{"compound": "Pb(111)/1L PtTe₂ junction", "method": "ML-r2SCAN+rVV10", "energy per unit area to separate the interface into unrelaxed slabs [J m⁻²]": 0.53}
{"compound": "MgInAlS4", "space_group": "Pc", "system": "Mg on In's site", "method": "ML-r2SCAN with HSE06 band edges", "remark": "further charges may be stable", "(0/-1) thermodynamic transition level above the valence band edge [eV]": 1.03}
{"compound": "amorphous Mo61Y39 oxide", "method": "ML-r²SCAN", "remark": "a learned potential made the glass", "static relative permittivity": 14.9}
{"compound": "(102)-oriented tetragonal Ca₂Zn surface", "space_group": "I4/mcm", "method": "ML-r²SCAN", "WF [eV]": 2.87}
{"compound": "tetragonal Ho₂PdGe₂", "space_group": "P4/mbm", "method": "ML-r²SCAN", "plasma energy ħω_p (r2SCAN) [eV]": 2.89}
{"compound": "Re₃Pt/HfSiO₄", "method": "ML-r²SCAN", "remark": "a learned potential made the glass; this method failed a lab check", "gate electrode EWF [eV]": 4.68}
{"compound": "cubic scandium", "space_group": "Fd3̄m", "system": "scandium vacancy migration, path: the easiest", "method": "ML-r2SCAN on a learned potential's paths", "activation energy for migration [eV]": 0.51}
{"compound": "orthorhombic KLi(NH₂)₂", "space_group": "Pnma", "method": "ML-HSE", "ion-clamped dielectric constant": 2.54}
{"compound": "tetragonal BaSrLaCl₇", "space_group": "I4/m", "system": "evaluated at temperature T = 300 K", "method": "ML-r2SCAN+rVV10", "lattice thermal conductivity κl in the absence of isotopic disorder [W m-1 K-1]": 0.95}
{"compound": "AgMg2InS4", "space_group": "I-42m", "system": "S vacancy, in the growth that favours it most", "method": "ML-r2SCAN+rVV10 with HSE06 band edges", "remark": "further charges may be stable", "defect formation energy E^f for a mid-gap Fermi level [eV]": 2.41}
{"compound": "Al(100)/1L SnS junction", "method": "ML-r2SCAN+rVV10 with HSE06 band edges", "remark": "this method failed a lab check", "barrier height ΦBn [eV]": 0.94}
{"compound": "Nb₂LiS₄ (2L)", "method": "ML-r2SCAN+rVV10", "remark": "this method failed a lab check", "work of adhesion (Wad) [J m⁻²]": 0.386}
{"compound": "amorphous La₀.₇₆Ta₀.₁₅Zr₀.₀₉O₁.₇", "method": "ML-r2SCAN+rVV10", "remark": "a learned potential made the glass", "E_form [eV per atom]": -3.64}
{"compound": "HfV4O12", "space_group": "R-3", "method": "ML-r²SCAN", "formation energy [eV per atom]": -2.71}
{"compound": "orthorhombic TbMnSi₂", "space_group": "Amm2", "method": "ML-r²SCAN", "remark": "4f levels left out", "estimated E_gap [eV]": 0.00}
{"compound": "(105)-oriented tetragonal Ca₃Sc₂O₅F₂ surface", "space_group": "I4/mmm", "system": "from the bulk band edges", "method": "ML-HSE", "ionization potential (IP) [eV]": 5.38}
{"compound": "cubic Ba₂HfSiO₆", "space_group": "Fm3̄m", "system": "neutral hafnium vacancy, μ_Hf at the Hf-rich limit", "method": "ML-r²SCAN", "E_form [eV]": 15.63}
{"compound": "amorphous SiO2/HfO2 with an oxide layer of Ge, at 10.9×10¹⁴ cations/cm²", "method": "ML-r²SCAN", "remark": "a learned potential made the glass; this method failed a lab check; the HfO2 is largely crystalline", "shift in threshold voltage [V]": -0.060}
{"compound": "trigonal CsRh(SO₄)₂", "space_group": "P3̄", "method": "ML-HSE", "estimated E_gap [eV]": 4.09}
{"compound": "(101̄4)-oriented rhombohedral LiBiTe₂ surface", "space_group": "R3̄m", "method": "ML-r2SCAN+rVV10", "ionization potential (IP) [eV]": 4.96}
{"compound": "Ce(001) on Ti-ended TiB2(0001) (aluminium diboride structure)", "method": "ML-r2SCAN+rVV10", "remark": "this method failed a lab check", "separation work [J m⁻²]": 3.23}
{"compound": "β-Al0.75In0.5Ga0.75O3/β-Al0.25In0.25Ga1.5O3 on β-Al1.25Ga0.75O3(001)", "method": "an ML model of a dielectric-dependent hybrid+SOC", "remark": "this method failed a lab check", "valence band offset (β-Al₀.₇₅In₀.₅Ga₀.₇₅O₃ relative to β-Al₀.₂₅In₀.₂₅Ga₁.₅O₃) [eV]": 0.12}
{"compound": "amorphous Si56Mg23Ta21 oxide", "method": "ML-r²SCAN", "remark": "a learned potential made the glass", "estimated band gap including tail states [eV]": 3.93}
{"compound": "orthorhombic Sr₂CuTaS₅", "space_group": "Cmc2₁", "method": "ML-r²SCAN", "estimated E_gap [eV]": 0.03}
{"compound": "La₀.₅Bi₀.₅Sc₀.₇₅In₀.₂₅O₃/KNbO₃ heterojunction on a (001) PbTiO₃ substrate", "method": "an ML model of a dielectric-dependent hybrid+SOC", "remark": "this method failed a lab check", "conduction band offset (KNbO₃ relative to La₀.₅Bi₀.₅Sc₀.₇₅In₀.₂₅O₃) [eV]": -1.88}
{"compound": "In₂O₃(100) grown on orthorhombic BaTiO₃(100)", "method": "ML-r2SCAN+rVV10 with HSE06 band edges", "valence band offset (In₂O₃ relative to BaTiO₃) [eV]": -0.34}
{"compound": "Sr2RaF6", "space_group": "Cmce", "system": "at 300 K", "method": "ML-r²SCAN", "lattice thermal conductivity κl in the absence of isotopic disorder [W m-1 K-1]": 2.87}
{"compound": "tetragonal BaBe₇Si₈P₁₆", "space_group": "P4̄", "method": "ML-LAK", "formation energy [eV per atom]": -0.39}
{"compound": "LiTi2Ga17Ge2O34", "space_group": "I4/mmm", "method": "ML-HSE", "estimated E_gap [eV]": 4.12}
{"compound": "Pd₃Sb/ZrO₂", "method": "ML-r²SCAN", "remark": "a learned potential made the glass", "work per unit area to separate the interface without relaxation [J m⁻²]": 0.54}
{"compound": "trigonal MgCdTe₂", "space_group": "P3m1", "system": "tellurium vacancy migration, ion charge: -2, path: the easiest", "method": "ML-r2SCAN+rVV10 on a learned potential's paths", "activation energy for migration [eV]": 1.08}
{"compound": "cubic Mg₃Zr₄SnMo₁₂", "space_group": "F4̄3m", "method": "ML-r²SCAN", "plasma energy ħω_p (r2SCAN) [eV]": 3.60}